# Machine-learning estimates for known or invented materials

Task: estimate the ML-r²SCAN result for orthorhombic Rb2Zn3O4 [Ibam].
Answer: Fröhlich α (electrons) 1.83

Task: estimate the ML-r2SCAN+rVV10 and r2SCAN result for orthorhombic Ca3CuHg4Se6S5 [P2_12_12_1].
Answer: Fröhlich α (electrons) 1.84

Q: What does ML-r²SCAN give for monoclinic Na8UTiTeO12 [P2_1/c]?
A: The Fröhlich α (electrons) is 13.0.

Task: estimate the ML-r²SCAN result for La2Ti2O5Se2 [I4/mmm].
Answer: Fröhlich α (electrons) 2.30